Output of a DFT surrogate for known or invented materials.

melt-quenched amorphous Si0.57Al0.35P0.08O1.865 was studied in ML-r²SCAN+rVV10 (remark: a learned potential made the glass), where its mass density equals 2.39 g cm⁻³.
Within ML-r²SCAN+rVV10, amorphous Ga58Zn23Si19 oxide (remark: a learned potential made the glass) is found to have a mass density of 4.59 g cm⁻³.
Within ML-r²SCAN+rVV10, melt-quenched amorphous Sb0.5Te0.15Se0.35 (remark: a learned potential made the glass) is found to have a mass density of 5.60 g cm⁻³.
amorphous Hf35Sb36S29 was studied in ML-r²SCAN+rVV10 (remark: a learned potential made the glass), where its mass density equals 8.35 g cm⁻³.
melt-quenched amorphous Co0.73Zn0.16N0.11 was studied in ML-r²SCAN (remark: a learned potential made the glass), where its mass density equals 8.31 g cm⁻³.
Within ML-r²SCAN, a-Fe0.36Co0.29B0.35 (remark: a learned potential made the glass) is found to have a mass density of 7.39 g cm⁻³.
Within ML-r²SCAN+rVV10, melt-quenched amorphous Si0.51La0.37Ti0.12O1.815 (remark: a learned potential made the glass) is found to have a mass density of 4.24 g cm⁻³.
melt-quenched amorphous Si0.72In0.19Na0.09O1.77 was studied in ML-r²SCAN+rVV10 (remark: a learned potential made the glass), where its mass density equals 3.04 g cm⁻³.